BaIn<sub>2</sub>O<sub>4</sub> in Pmmn / ML-r2SCAN+U / highest lattice vibrational frequency 590 1/cm
GdNa in Fm-3m / ML-r²SCAN / mean atomic volume 33.7 Å3/atom
Sr<sub>3</sub>Ta<sub>8</sub>Nb<sub>4</sub>O<sub>33</sub> in R32 / ML-r²SCAN / stiffness matrix element C<sub>12</sub> 134 GPa
FrFe<sub>2</sub>Cl<sub>7</sub> in P-3m1 / ML-r2SCAN+U+rVV10 / splitting between the top valence band and the next same-spin band 0.002 eV
Ca<sub>2</sub>Al<sub>4</sub>Ga<sub>3</sub>BiSe<sub>14</sub> in Pnma / ML-r2SCAN+rVV10 / predicted hydrostatic deformation potential of the gap (dE_g/dlnV) 0.11 eV
Cr8S3 in R-3m / ML-r2SCAN+rVV10 / electronic density of states at the Fermi level N(E<sub>F</sub>) 0.492 per eV per atom
SrTa<sub>2</sub>Si<sub>4</sub>O<sub>14</sub> in P-42m / ML-r²SCAN / magnetic moment per atom 0.000 μ_B/atom
Rb<sub>2</sub>LiAsSe<sub>2</sub> in Ibam / ML-r2SCAN+rVV10 shifted to the HSE06 gap / threshold energy for direct absorption of 10 per micrometer 2.72 eV
Hf<sub>3</sub>In<sub>4</sub>C<sub>6</sub> in R-3m / ML-r²SCAN / ⟨ε<sub>2</sub>^inter⟩ (800–2500 nm) 19.0
La<sub>5</sub>NbNi<sub>2</sub> in Pbam / ML-r²SCAN / largest spin magnetic moment in an atom-centered sphere 0.36 μB
VHfPt<sub>6</sub> in P1 / ML-r²SCAN / bulk modulus B 239 GPa
Sc5MgRu6 in Immm / ML-r²SCAN / reflectance at a wavelength of 633 nm 46.7 %